ML-r2SCAN+U on a learned potential's paths gives Y migration by the interstitial mechanism in Y5Ir2S12 (C2) (charge: 3, path: the easiest) an Em of 1.56 eV.
ML-r2SCAN+rVV10 on a learned potential's paths gives Se migration by the vacancy mechanism in AgAlSeS (P1) (charge: 1, path: the easiest) an Em of 0.87 eV.
ML-r2SCAN on a learned potential's paths gives migration of the Hg interstitial in Hg3OCl2 (No. 2) (ion charge: 2, path: the easiest) an Em of 0.41 eV.
ML-r2SCAN on a learned potential's paths gives migration of the Ge vacancy in Al2HfGe9 (No. 187) (path: the easiest) an Em of 0.41 eV.
ML-HSE06 on a learned potential's paths gives migration of the Cu vacancy in copper germanium telluride (No. 9) (ion charge: 1, path: the easiest) an Em of 0.78 eV.
ML-HSE06 on a learned potential's paths predicts that migration of the Mg vacancy in Y6Mg3O11 (No. 164) (ion charge: 2, path: the easiest) has an Em of 1.59 eV.
ML-r2SCAN on a learned potential's paths predicts that Na migration by the vacancy mechanism in Na8TaPa7O24 (R3) (charge: 1, path: the easiest) has an Em of 0.98 eV.
ML-HSE06 on a learned potential's paths gives migration of the O vacancy in Zr2O3Te (No. 54) (ion charge: -2, path: the easiest) an Em of 0.93 eV.
ML-r2SCAN on a learned potential's paths gives migration of the Cu interstitial in PtCuMn3 (No. 221) (path: the easiest) an Em of 0.31 eV.
ML-r2SCAN on a learned potential's paths gives migration of the Ba interstitial in Sc2Ba3O5S (No. 123) (ion charge: 2, path: the easiest) an Em of 0.20 eV.
ML-r2SCAN on a learned potential's paths gives migration of the N vacancy in Cr3Ti3N (No. 227) (path: the easiest) an Em of 3.25 eV.
ML-r2SCAN on a learned potential's paths predicts that Ac migration by the interstitial mechanism in Ac3YO6 (R-3) (charge: 3, path: the easiest) has an Em of 1.18 eV.
ML-HSE06 on a learned potential's paths gives migration of the O vacancy in MnBa2O4 (No. 142) (ion charge: -2, path: the easiest) an Em of 0.84 eV.
ML-HSE06 on a learned potential's paths predicts that migration of the Sr vacancy in ScSrO3 (No. 14) (ion charge: 2, path: the easiest) has an Em of 2.02 eV.
ML-r2SCAN+rVV10 on a learned potential's paths gives migration of the Ca vacancy in anti-Ruddlesden–Popper Bi2Ca4O (ion charge: 2, path: the easiest) an Em of 0.95 eV.
ML-HSE06 on a learned potential's paths predicts that migration of the I vacancy in Ba2KIO6 (No. 225) (ion charge: 2, path: the easiest) has an Em of 2.18 eV.
ML-r2SCAN on a learned potential's paths gives migration of the B vacancy in GaRu5Nb2B2 (No. 127) (path: the easiest) an Em of 3.28 eV.
ML-r2SCAN on a learned potential's paths predicts that migration of the N vacancy in tungsten mononitride (No. 194) (path: the easiest) has an Em of 2.03 eV.
ML-r2SCAN on a learned potential's paths predicts that migration of the B vacancy in scandium diboride (No. 191) (path: the easiest) has an Em of 2.28 eV.
ML-r2SCAN on a learned potential's paths predicts that migration of the Ni interstitial in PtNiY (No. 63) (path: the easiest) has an Em of 0.60 eV.
ML-HSE06 on a learned potential's paths predicts that migration of the In interstitial in In5Ta2ScO12 (No. 50) (ion charge: 3, path: the easiest) has an Em of 0.62 eV.
ML-HSE06 on a learned potential's paths gives migration of the S vacancy in SbTe2S6 (No. 12) (ion charge: -2, path: the easiest) an Em of 0.75 eV.
ML-HSE06 on a learned potential's paths predicts that O migration by the vacancy mechanism in SrZrO3 (Pm-3m) (charge: -2, path: the easiest) has an Em of 0.46 eV.
ML-r2SCAN on a learned potential's paths gives migration of the In vacancy in GaInTl2Al2P6 (No. 122) (ion charge: 3, path: the easiest) an Em of 1.84 eV.